Values estimated by a neural network

| Crystal | Theory | Shortest distance across [Å] |
|---|---|---|
| rhombohedral BiFeO3(11-20) grown on P-AuBr(001) | ML-r2SCAN+rVV10 | 3.0 |
| trigonal SrMg2Sb2(0001) grown on cubic Ge(100) | ML-r2SCAN+rVV10 | 2.6 |